At the ML-r2SCAN meta-GGA level, amorphous Ga15Hf12.7Al9.7O62.5 (remark: a learned potential made the glass) shows a static dielectric constant of 13.2. According to ML-r2SCAN meta-GGA, amorphous In35.29Hf1.96Zr1.57Ti0.39O60.78 (remark: a learned potential made the glass) has a static dielectric constant of 17.0. At the ML-r2SCAN meta-GGA level, amorphous germanium-tellurium-selenium (29 at.% Ge, 55 at.% Te and 16 at.% Se) (remark: a learned potential made the glass) shows a static dielectric constant of 21.1. At the ML-r2SCAN meta-GGA level, amorphous Sn20.3Ba16.1Ta1.9O61.6 (remark: a learned potential made the glass) shows a static dielectric constant of 14.0. At the ML-r2SCAN meta-GGA level, amorphous silver-gallium-germanium-silicon (27 at.% Ag, 17 at.% Ga, 23 at.% Ge and 33 at.% Si) (remark: a learned potential made the glass) shows a static dielectric constant of 22.3. According to ML-r2SCAN meta-GGA, amorphous Y36.1Pb4.9O59 (remark: a learned potential made the glass) has a static dielectric constant of 19.3. According to ML-r2SCAN meta-GGA, amorphous Ge35Si12S35Te18 (remark: a learned potential made the glass) has a static dielectric constant of 15.1. According to ML-r2SCAN meta-GGA, amorphous Sr31.5Ti5.2Ta3.9Zr2.6O56.8 (remark: a learned potential made the glass) has a static dielectric constant of 14.8. According to ML-r2SCAN meta-GGA, amorphous Al30.5Ca8.1Mg3.8O57.6 (remark: a learned potential made the glass) has a static dielectric constant of 9.2. At the ML-r2SCAN meta-GGA level, amorphous Si29.9Ti6.1O48N16 (remark: a learned potential made the glass) shows a static dielectric constant of 6.60. According to ML-r2SCAN meta-GGA, amorphous phosphorus-hydrogen (67 at.% P and 33 at.% H, mass density 2.329 g cm⁻³) (remark: a learned potential made the glass) has a static dielectric constant of 13.2. At the ML-r2SCAN meta-GGA level, amorphous Hf19.7Al15.1Si1.1O64.2 (remark: a learned potential made the glass) shows a static dielectric constant of 14.4. At the ML-r2SCAN meta-GGA level, amorphous Zn25.5Si16.3O58.2 (remark: a learned potential made the glass) shows a static dielectric constant of 8.5. According to ML-r2SCAN meta-GGA, amorphous germanium-arsenic-antimony-tellurium (30 at.% Ge, 20 at.% As, 6 at.% Sb and 44 at.% Te) (remark: a learned potential made the glass) has a static dielectric constant of 25.8. At the ML-r2SCAN meta-GGA level, amorphous K37P37Si26 oxide (remark: a learned potential made the glass) shows a static dielectric constant of 5.77. According to ML-r2SCAN meta-GGA, amorphous Nb25.2Pb5.9O68.9 (remark: a learned potential made the glass) has a static dielectric constant of 24.1. According to ML-r2SCAN meta-GGA, amorphous W45Y23Si18Hf14 oxynitride with 50% N (remark: a learned potential made the glass) has a static dielectric constant of 17.9. At the ML-r2SCAN meta-GGA level, amorphous Mg53Fe17Al17Zn13 oxide (remark: a learned potential made the glass) shows a static dielectric constant of 10.9. According to ML-r2SCAN meta-GGA, amorphous Ge15In17As4Se64 (remark: a learned potential made the glass) has a static dielectric constant of 13.0. At the ML-r2SCAN meta-GGA level, amorphous Zr20.5Hf8.5Al7Sr2.7O41.7N19.6 (remark: a learned potential made the glass) shows a static dielectric constant of 22.0. According to ML-r2SCAN meta-GGA, amorphous Si72B22W6 oxide (remark: a learned potential made the glass) has a static dielectric constant of 3.91. According to ML-r2SCAN meta-GGA, amorphous Ti62Hf38 oxide (remark: a learned potential made the glass) has a static dielectric constant of 25.4. According to ML-r2SCAN meta-GGA, amorphous Si19.2Al10.7P4.5O65.6 (remark: a learned potential made the glass) has a static dielectric constant of 4.51. According to ML-r2SCAN meta-GGA, amorphous Zr48Ta45Al7 oxide (remark: a learned potential made the glass) has a static dielectric constant of 20.1.